Estimates, from a fitted model

# ML-estimated enthalpy of formation from the elements [eV atom⁻¹]; ML-estimated melting temperature [kelvin]; ML-estimated Debye temperature [kelvin]; ML-estimated volume per atom [Å³/atom]; ML-estimated bulk modulus [GPa]
La2NdGaSn2O10 | -2.93, 2023, 444, 13.43, 162
La3B(SO)3 | -2.93, 1822, 327, 18.55, 89
P42/mnm Sn0.92Ge1.08O4 | -1.97, 1753, 633, 10.43, 230
TiCo2In | -0.35, 1634, 391, 13.90, 161
Ag3AsSe4 | -0.11, 824, 159, 24.7, 39.3
Eu3InNi intermetallic (Cmcm) | -0.41, 925, 162, 30.3, 30.5
TaF4 | -3.08, 838, 288, 12.97, 43.6
Na6Li2Mo3RuO15 | -2.07, 1087, 385, 13.01, 54